rhombohedral Hf9Ga3Co4Rh3Au5 [R3m]; ML-r2SCAN meta-GGA; DFT+SOC formation energy: -0.61 eV/atom